a-Sn0.77Ge0.14Si0.09O2 was studied in ML-r2SCAN meta-GGA (remark: a learned potential made the glass), where its total dielectric constant (electronic + ionic) equals 13.0.

Within ML-r2SCAN meta-GGA, amorphous Co49Ti36La15 oxide (remark: a learned potential made the glass) is found to have a total dielectric constant (electronic + ionic) of 21.0.

Within ML-r2SCAN meta-GGA, a-Zr0.8Hf0.2OxNy (N/(N+O) = 0.65) (remark: a learned potential made the glass) is found to have a total dielectric constant (electronic + ionic) of 29.9.

a-Si0.76Ca0.14Al0.1OxNy (N/(N+O) = 0.93) was studied in ML-r2SCAN meta-GGA (remark: a learned potential made the glass), where its total dielectric constant (electronic + ionic) equals 9.9.

Within ML-r2SCAN meta-GGA, a-In0.46Sn0.36Si0.18O1.77 (remark: a learned potential made the glass) is found to have a total dielectric constant (electronic + ionic) of 13.3.

a-Si0.54N0.46 (2.685 g/cm3) was studied in ML-r2SCAN meta-GGA (remark: a learned potential made the glass), where its total dielectric constant (electronic + ionic) equals 10.6.

Within ML-r2SCAN meta-GGA, a-Al0.68Sr0.19Hf0.12Si0.01O1.47 (remark: a learned potential made the glass) is found to have a total dielectric constant (electronic + ionic) of 10.3.

a-Zr0.56W0.24In0.12Sn0.08O2.18 was studied in ML-r2SCAN meta-GGA (remark: a learned potential made the glass), where its total dielectric constant (electronic + ionic) equals 18.1.